Machine-learning estimates, not calculations

## trigonal silver subfluoride (01-11)/cubic argon (111)
ML-estimated r2SCAN+rVV10 results
remark: this method failed a lab check: work of separation
interfacial work of separation: 0.18 J/m2

## Pm-3m TbZn(110) on P21/m TaSe3(10-2)
ML-estimated r2SCAN+rVV10 results
interfacial work of separation: 1.86 J/m2

## pyrite-type palladium diarsenide (111)/corundum-type Mg4Nb2O9 (0001)
ML-estimated r2SCAN+rVV10 results
remark: this method failed a lab check: work of separation
interfacial work of separation: 0.91 J/m2

## rock-salt terbium monotelluride (100)/trigonal MgBe2N2 (10-11)
ML-estimated r2SCAN+rVV10 results
remark: this method failed a lab check: work of separation
interfacial work of separation: 0.44 J/m2

## hexagonal Mo2GaC (0001)/cubic strontium selenide (100)
ML-estimated r2SCAN+rVV10 results
remark: this method failed a lab check: work of separation
interfacial work of separation: 1.56 J/m2

## orthorhombic SRO (100)/bcc niobium (110)
ML-estimated r2SCAN+rVV10 results
interfacial work of separation: 3.46 J/m2

## Pmmn CuTe(001) on I4/mcm RbN3(001)
ML-estimated r2SCAN+rVV10 results
remark: this method failed a lab check: work of separation
interfacial work of separation: 0.21 J/m2

## monoclinic cobalt monogermanide (110)/fcc palladium (110)
ML-estimated r2SCAN+rVV10 results
interfacial work of separation: 3.89 J/m2

## P6/mmm ThNi2(10-10) on P-3m1 Sm2O2Se(01-11)
ML-estimated r2SCAN+rVV10 results
remark: this method failed a lab check: work of separation
interfacial work of separation: 2.04 J/m2

## tetragonal chromium dioxide (110)/hexagonal YCuO2 (11-22)
ML-estimated r2SCAN+rVV10 results
remark: this method failed a lab check: work of separation
interfacial work of separation: 2.01 J/m2

## I4/mmm In(110) on Fm-3m NaH(100)
ML-estimated r2SCAN+rVV10 results
remark: this method failed a lab check: work of separation
interfacial work of separation: 0.42 J/m2

## bcc tungsten (110)/hexagonal yttrium diboride (10-11)
ML-estimated r2SCAN+rVV10 results
interfacial work of separation: 3.58 J/m2

## I4/mmm Pt2Si(100) on Fd-3m Ti2C(100)
ML-estimated r2SCAN+rVV10 results
interfacial work of separation: 3.38 J/m2

## cubic aluminum arsenide (110)/cubic zinc gallate (110)
ML-estimated r2SCAN+rVV10 results
interfacial work of separation: 1.76 J/m2

## I4/m Hf5Te4(110) on P63/mcm Ti5Si3(10-10)
ML-estimated r2SCAN+rVV10 results
interfacial work of separation: 2.44 J/m2

## hexagonal indium nitride (11-20)/cubic Mg3NF3 (100)
ML-estimated r2SCAN+rVV10 results
interfacial work of separation: 1.55 J/m2

## orthorhombic SrNbO3 (010)/fcc platinum (110)
ML-estimated r2SCAN+rVV10 results
interfacial work of separation: 3.1 J/m2

## cubic hafnium dodecaboride (100)/cubic Nb3Al2C (100)
ML-estimated r2SCAN+rVV10 results
interfacial work of separation: 4.38 J/m2

## tetragonal cesium azide (110)/trigonal tellurium (10-10)
ML-estimated r2SCAN+rVV10 results
interfacial work of separation: 0.17 J/m2

## Im-3m V(110) on Cmcm ZrSi2(010)
ML-estimated r2SCAN+rVV10 results
interfacial work of separation: 5.13 J/m2

## monoclinic Ir4Si5 (001)/orthorhombic nickel germanide (101)
ML-estimated r2SCAN+rVV10 results
interfacial work of separation: 2.83 J/m2

## hexagonal cobalt (10-10)/tetragonal barium molybdate (112)
ML-estimated r2SCAN+rVV10 results
remark: this method failed a lab check: work of separation
interfacial work of separation: 0.9 J/m2

## C2/m NbAs2(10-1) on P63/mmc AuSn(10-10)
ML-estimated r2SCAN+rVV10 results
interfacial work of separation: 1.3 J/m2

## cubic PdCu3 (111)/loellingite iron diarsenide (001)
ML-estimated r2SCAN+rVV10 results
remark: this method failed a lab check: work of separation
interfacial work of separation: 2.53 J/m2